CaAu2Si (space group Cmcm) / ML-r2SCAN meta-GGA / plasma frequency: 4.45 eV
La2Pd2Pt6Pb (space group Amm2) / ML-r2SCAN meta-GGA / plasma frequency: 3.22 eV
Ag7Al3 (space group Pm) / ML-r2SCAN meta-GGA / plasma frequency: 6.65 eV
ZrTi3Ir4 (space group P4/mmm) / ML-r2SCAN meta-GGA / plasma frequency: 4.67 eV
VCoRhCu (space group F-43m) / ML-r2SCAN meta-GGA / plasma frequency: 2.74 eV
NbNi5Ga4 (space group P4/mmm) / ML-r2SCAN meta-GGA / plasma frequency: 5.69 eV
Ti2NbMn (space group P4/mmm) / ML-r2SCAN meta-GGA / plasma frequency: 4.83 eV
Ni2YAl (space group Fm-3m) / ML-r2SCAN meta-GGA / plasma frequency: 5.60 eV